Surrogate-model predictions

- monoclinic HfO2, nearest-neighbor pair of a Li atom at an interstitial site and an extra, interstitial Cu atom: ML-predicted HSE06 (remark: shallow levels aren't counted) +3/+2 level relative to the VBM 2.11 eV